At the ML-HSE06 on a learned potential's paths level, Mg vacancy hopping in MgGa3CuAu3O11 [C2/m] (ion charge: 2, path: the easiest) shows an activation energy for migration of 2.2 eV.
At the ML-r²SCAN level, the (001) surface plane of RbPaNpO6 [Imma] shows a valence band maximum below the vacuum level of 4.2 eV.
At the ML-r2SCAN+rVV10 with HSE06 band edges level, P_S in NbS3 [P-1] (remark: further charges may be stable) shows a (0/1-) level relative to the valence band maximum of 0.9 eV.
According to ML-r2SCAN+rVV10, non-crystalline Hf0.67Ba0.21Al0.12O1.73 (remark: a learned potential made the glass) has an elastic modulus (E) of 104 GPa.
At the ML-HSE06 level, the (001) surface plane of FeAlO(NO4) [P2_1/c] (from the bulk band edges) shows a valence band maximum below the vacuum level of 7.7 eV.
At the ML-BEEF-vdW, on RPBE's structures level, the (10-2) surface plane of Cu11Au7Ge2 [P1] shows an E_ads(O) from BEEF-vdW of 0.7 eV.
According to ML-HSE06, Se2H6ONCl [P2_1/m] has an estimated Eg of 3.4 eV.
At the ML-r2SCAN with HSE06 band edges level, a CaAg/Si (001) Schottky junction, with Ge segregated at the interface (remark: this method failed a lab check) shows an n-type barrier height of 0.2 eV.
According to ML-r2SCAN on a learned potential's paths, Mg migration by the vacancy mechanism in MgCrRhS4 [Imma] (charge: 1, path: the easiest) has an activation energy for migration of 0.7 eV.
At the ML-r2SCAN+U level, the (011) surface plane of Sr2FeVO6 [P2_1/c] (from the bulk band edges) shows a valence band maximum below the vacuum level of 5.2 eV.
At the ML model of the study of adsorption in HSE06 (starting from r2SCAN's structures) level, the (001) surface plane of NiCuH [P4/mmm] shows a N adsorption energy (HSE06) of -0.2 eV.
According to ML-r²SCAN, a dilute Ru impurity in fcc Pt has a heat of solution ΔH_sol from the pure element of -0.1 eV.